Machine-learning estimates, not calculations

With ML-estimated HSE06, we obtain for a pair made of the K interstitial and the Be interstitial in alpha-quartz silicon dioxide a binding energy Eb (positive = bound) for (Beᵢ–Kᵢ)[+3] from Beᵢ[+2] + Kᵢ[+1] of -1.49 eV.
With ML-predicted HSE06, we obtain for a pair made of Zn replacing Ge and Be replacing Ge in argutite (germania) (remark: shallow levels aren't counted) an ε(-3/-4) − Ev of 2.58 eV.